# Approximate values from a learned model for possibly hypothetical materials (not simulated directly)

solid solution of antimony in copper at a temperature of 750 K by ML-r2SCAN => grain boundary segregation free energy -0.7 eV
solid solution of thallium in silver at a temperature of 500 K by ML-r2SCAN => grain boundary segregation free energy -0.3 eV
Zr in Au at 500 K by ML-r2SCAN => grain boundary segregation free energy -0.2 eV
Sn in W at 400 K by ML-r2SCAN => grain boundary segregation free energy -1.5 eV
Zn-doped hcp-Co at 800 K by ML-r2SCAN => grain boundary segregation free energy -0.1 eV
solid solution of zirconium in rhodium at a temperature of 400 K by ML-r2SCAN => grain boundary segregation free energy -0.6 eV
H in Ag at 700 K by ML-r2SCAN => grain boundary segregation free energy 0.0 eV
solid solution of tin in tantalum at a temperature of 650 K by ML-r2SCAN => grain boundary segregation free energy -0.4 eV
solid solution of tantalum in nickel at a temperature of 800 K by ML-r2SCAN => grain boundary segregation free energy -0.5 eV
solid solution of nitrogen in copper at a temperature of 900 K by ML-r2SCAN => grain boundary segregation free energy -0.6 eV
solid solution of yttrium in molybdenum at a temperature of 650 K by ML-r2SCAN => grain boundary segregation free energy -1.4 eV
Mn in Mo at 850 K by ML-r2SCAN => grain boundary segregation free energy -0.4 eV
solid solution of aluminum in tungsten at a temperature of 650 K by ML-r2SCAN => grain boundary segregation free energy -0.6 eV
solid solution of yttrium in palladium at a temperature of 500 K by ML-r2SCAN => grain boundary segregation free energy -0.5 eV
solid solution of iron in aluminum at a temperature of 800 K by ML-r2SCAN => grain boundary segregation free energy -0.3 eV
solid solution of potassium in rhodium at a temperature of 550 K by ML-r2SCAN => grain boundary segregation free energy -1.7 eV
solid solution of vanadium in platinum at a temperature of 700 K by ML-r2SCAN => grain boundary segregation free energy 0.0 eV
solid solution of tellurium in titanium at a temperature of 750 K by ML-r2SCAN => grain boundary segregation free energy -0.4 eV
In in Cu at 450 K by ML-r2SCAN => grain boundary segregation free energy -0.6 eV
solid solution of magnesium in copper at a temperature of 900 K by ML-r2SCAN => grain boundary segregation free energy -0.4 eV
solid solution of strontium in nickel at a temperature of 500 K by ML-r2SCAN => grain boundary segregation free energy -2.2 eV
solid solution of rhenium in copper at a temperature of 500 K by ML-r2SCAN => grain boundary segregation free energy -0.3 eV
Ga in Co at 650 K by ML-r2SCAN => grain boundary segregation free energy -0.2 eV
solid solution of carbon in iridium at a temperature of 600 K by ML-r2SCAN => grain boundary segregation free energy -1.2 eV